Estimates, from a fitted model

Columns: ML-estimated bulk modulus B [gigapascals]; ML-estimated average atomic volume [Å³]; ML-estimated thermal conductivity [W m⁻¹ K⁻¹]; ML-estimated melting temperature [kelvin]; ML-estimated Debye temperature [K]
Hf₀.₈Mo₀.₂C₀.₉₇ (hafnium molybdenum carbide): 260 12.02 18.2 3549 570
RbNiPO4: 55 14.45 2.93 1492 390
intermetallic CoNbW (No. 225): 260 14.71 14.4 2046 360
Ba8Fe3F24: 55 15.60 1.61 1237 280
SiTe₂Ag: 36 28.5 1.01 849 160
Mn0.79Co2.21TeO6: 160 11.02 3.94 1549 460
Eu₂VSbO₇: 160 12.47 3.25 1808 440
BFe2O5: 180 9.64 9.3 1479 580
Mn₃AuSe₂ (manganese gold selenide): 59 19.63 2.51 1275 200
DyH₃ (dysprosium hydride): 90 9.58 6.5 1400 430
BaScCuF₇ (barium scandium copper fluoride): 51 13.36 1.44 1220 340
Sc2P: 90 19.30 11.6 2180 490
CuBiBrO₂: 49 17.85 1.71 1095 210
intermetallic Cd₂Sn: 46 25.5 37.8 522 180
Al₃C₃Tm (No. 194): 160 12.26 9.6 2279 670
Sr₂Mg₀.₉₂Cd₀.₀₈Si₂O₇: 100 13.87 2.13 1901 500